AlAs₃In₂(100) slab (space group No. 119), from the bulk band edges / ML-HSE06 / ionization potential (IP): 5.35 eV
Ca₃O₁₂Rh₄Sr₃(120) slab (space group No. 18), from the bulk band edges / ML-HSE06 / ionization potential (IP): 4.66 eV
LaO₄Ta(110) slab (space group No. 15), from the bulk band edges / ML-HSE06 / ionization potential (IP): 5.87 eV
Be2InPN4 (space group Pmn21), (110) surface, from the bulk band edges / ML-r²SCAN / ionization potential (IP): 5.42 eV
Cl₂Tl(101) slab (space group No. 88), from the bulk band edges / ML-r2SCAN+rVV10 / ionization potential (IP): 7.14 eV
C₂H₁₀V₂Ge₄N₂O₁₂(1̄11) slab (space group No. 2), from the bulk band edges / ML-HSE06 / ionization potential (IP): 6.59 eV
CsF₇P₂(010) slab (space group No. 15), from the bulk band edges / ML-HSE06 / ionization potential (IP): 8.00 eV
Cs₇H₃I₂₁KYb₈(101) slab (space group No. 2), from the bulk band edges / ML-r2SCAN+rVV10 / ionization potential (IP): 3.05 eV
Bi₂Ge₂S₇(110) slab (space group No. 12), from the bulk band edges / ML-HSE06 / ionization potential (IP): 6.43 eV
Ag₂HgSe₄Si(231) slab (space group No. 1), from the bulk band edges / ML-r²SCAN / ionization potential (IP): 5.66 eV
FMoO₄Rh(101̄) slab (space group No. 15), from the bulk band edges / ML-HSE06 / ionization potential (IP): 8.01 eV
C₁₂H₁₈N₂Zn(101) slab (space group No. 2), from the bulk band edges / ML-r2SCAN+rVV10 / ionization potential (IP): 5.04 eV